Fm-3m LaMg3(110) on Pm-3m TbHg(111) was studied in ML-r2SCAN+rVV10 (remark: this method failed a lab check), where its W_sep equals 1.91 J m⁻².
Within ML-r2SCAN+rVV10, Pm-3m NdCd(100) on P21 HfZrO4(001) [ferroelectric hafnia (100)] (remark: this method failed a lab check) is found to have a W_sep of 2.23 J m⁻².
an orthorhombic perovskite SrNbO3(010)/monoclinic Sr2B2O5(001) junction was studied in ML-r2SCAN+rVV10 (remark: this method failed a lab check), where its W_sep equals 1.48 J m⁻².
Within ML-r2SCAN+rVV10, a cubic MgAu(100)/t-ZrO2(100) junction (remark: this method failed a lab check) is found to have a W_sep of 1.36 J m⁻².
Within ML-r2SCAN+rVV10, a tetragonal SrGa4(112)/cubic PbS(100) junction (remark: this method failed a lab check) is found to have a W_sep of 0.73 J m⁻².
Within ML-r2SCAN+rVV10, a cubic ThN(111)/orthorhombic AlInN2(010) [wurtzite (10-10)] junction (remark: this method failed a lab check) is found to have a W_sep of 3.31 J m⁻².
a NaCl-type HoS(100)/cubic PtP2(100) junction, coincidence cell 2 was studied in ML-r2SCAN+rVV10 (remark: this method failed a lab check), where its W_sep equals 2.08 J m⁻².
an orthorhombic IrGe(101)/tetragonal Ca4As2O(101) junction was studied in ML-r2SCAN+rVV10 (remark: this method failed a lab check), where its W_sep equals 1.71 J m⁻².
an ilmenite-type CaSnO3(01-12)/SnSe(010) [Cmcm] junction was studied in ML-r2SCAN+rVV10 (remark: this method failed a lab check), where its W_sep equals 0.66 J m⁻².
a hexagonal Mo2GaC(0001)/TiO2(101) [I4_1/amd] junction was studied in ML-r2SCAN+rVV10 (remark: this method failed a lab check), where its W_sep equals 2.13 J m⁻².
Within ML-r2SCAN+rVV10, a monoclinic NdCuS2(001)/rhombohedral AlF3(01-12) junction (remark: this method failed a lab check) is found to have a W_sep of 0.76 J m⁻².
a trigonal SiO2(01-11)/cubic BaSnO3(110) junction was studied in ML-r2SCAN+rVV10 (remark: this method failed a lab check), where its W_sep equals 2.26 J m⁻².
Within ML-r2SCAN+rVV10, a cubic CdTe(110)/cubic ScPt(111) junction, coincidence cell 2 (remark: this method failed a lab check) is found to have a W_sep of 1.50 J m⁻².
a face-centered cubic Au(111)/PuBr3-type DyCl3(021) junction was studied in ML-r2SCAN+rVV10 (remark: this method failed a lab check), where its W_sep equals 0.29 J m⁻².
Within ML-r2SCAN+rVV10, P63/mmc MoSe2(0001) on Fm-3m Cu(100), fit 3 (remark: this method failed a lab check) is found to have a W_sep of 1.05 J m⁻².
an orthorhombic OsP2(010)/face-centered cubic Au(111) junction was studied in ML-r2SCAN+rVV10 (remark: this method failed a lab check), where its W_sep equals 2.00 J m⁻².
Within ML-r2SCAN+rVV10, a hexagonal Zn(0001)/trigonal HfSe2(0001) junction (remark: this method failed a lab check) is found to have a W_sep of 0.46 J m⁻².
Within ML-r2SCAN+rVV10, Fm-3m BaTe(100) on Pn-3m SiC2N4(110) (remark: this method failed a lab check) is found to have a W_sep of 0.41 J m⁻².
Within ML-r2SCAN+rVV10, a monoclinic MoO2(10-1)/perovskite Ti3AlN(100) junction (remark: this method failed a lab check) is found to have a W_sep of 3.48 J m⁻².
Within ML-r2SCAN+rVV10, a body-centered cubic K(110)/tetragonal CuGaSe2(101) junction (remark: this method failed a lab check) is found to have a W_sep of 1.00 J m⁻².
an orthorhombic ScAlN2(010) [wurtzite (10-10)]/hexagonal HfB2(0001) junction was studied in ML-r2SCAN+rVV10 (remark: this method failed a lab check), where its W_sep equals 3.24 J m⁻².
a cubic MgPd(110)/tetragonal ZnF2(101) junction was studied in ML-r2SCAN+rVV10 (remark: this method failed a lab check), where its W_sep equals 1.31 J m⁻².
a half-Heusler TmNiSb(110)/tetragonal CuInSe2(110) junction was studied in ML-r2SCAN+rVV10 (remark: this method failed a lab check), where its W_sep equals 1.50 J m⁻².
Within ML-r2SCAN+rVV10, a spinel ZnCr2O4(100)/tetragonal HgCdTe2(001) [zincblende (100)] junction (remark: this method failed a lab check) is found to have a W_sep of 0.74 J m⁻².
Within ML-r2SCAN+rVV10, a body-centered cubic V(110)/monoclinic Sc2Si2O7(110) junction (remark: this method failed a lab check) is found to have a W_sep of 1.90 J m⁻².
a cubic Laves phase YRh2(111)/tetragonal Mo3B2(100) junction was studied in ML-r2SCAN+rVV10 (remark: this method failed a lab check), where its W_sep equals 4.46 J m⁻².
Within ML-r2SCAN+rVV10, a rhombohedral GeSb2Te4(0001)/orthorhombic LaRhO3(100) junction (remark: this method failed a lab check) is found to have a W_sep of 0.75 J m⁻².
Within ML-r2SCAN+rVV10, a fcc Cu(110)/cubic CaS(100) junction (remark: this method failed a lab check) is found to have a W_sep of 1.08 J m⁻².
Within ML-r2SCAN+rVV10, a face-centered cubic Pt(111)/rutile-type RuO2(110) junction (remark: this method failed a lab check) is found to have a W_sep of 1.89 J m⁻².
Within ML-r2SCAN+rVV10, an α-Ti3SiC2(0001)/orthorhombic Mo2C(010) junction (remark: this method failed a lab check) is found to have a W_sep of 5.18 J m⁻².
a cubic Ca3SnO(100)/NaCl-type TbAs(100) junction was studied in ML-r2SCAN+rVV10 (remark: this method failed a lab check), where its W_sep equals 0.93 J m⁻².
R-3m Bi2Te3(0001) on Fm-3m Mg2Ge(111) was studied in ML-r2SCAN+rVV10 (remark: this method failed a lab check), where its W_sep equals 0.51 J m⁻².